orthorhombic SrYGaO4 in Pnma, no. 62 was studied in ML-HSE06 hybrid DFT, where its predicted VBM–CBM gap equals 5.15 eV. cubic Cs2HgRu(SN)6 in Fm-3m, no. 225 was studied in ML-HSE06 hybrid DFT, where its predicted VBM–CBM gap equals 2.54 eV. Within ML-HSE06 hybrid DFT, triclinic Re2Se3S in P-1, no. 2 is found to have a predicted VBM–CBM gap of 1.39 eV. Within ML-HSE06 hybrid DFT, orthorhombic Zn3FeO4 in Amm2, no. 38 is found to have a predicted VBM–CBM gap of 1.05 eV.